Estimates, from a fitted model

For each compound: ML-estimated band-gap energy [eV]; ML-estimated thermal conductivity [W/mK]; ML-estimated static relative permittivity; ML-estimated ΔH_f [eV/atom]
GeV₂S₆: 0.74 2.42 21 -0.75
CuSbPbS₀.₈₉Se₂.₁₁: 0.96 0.51 40 -0.35
MgNaP: 1.88 4.54 13 -0.77
Ce₂ZnTe₄: 1.25 0.99 16 -1.40
Mg₀.₃₇Ga₁.₆₃O₃: 5.21 8.7 10 -2.42
CoIn₂Se₄: 1.32 2.17 12 -0.56
Sb₁.₄₂Bi₀.₅₈Se₃: 0.92 0.64 100 -0.26
Tb₆Mg(GeSe₇)₂: 1.84 0.77 16 -1.59
Ba2MoO5: 3.48 1.64 17 -2.80
Sr₂Bi₃AsO₉: 3.07 1.12 18 -1.92
Ge₀.₄Sn₀.₆S: 1.32 0.93 25 -0.47
GeO₆C₂Br₂: 4.55 2.14 4.8 -1.13
MgMn₃O₄: 3.89 7.4 16 -2.29
ZnC2Cl10: 5.74 1.07 3.6 -0.63
CsLuCdSe₃: 2.53 0.82 11 -1.52
FeBrCNSe₃F₆: 2.45 0.97 5.4 -1.21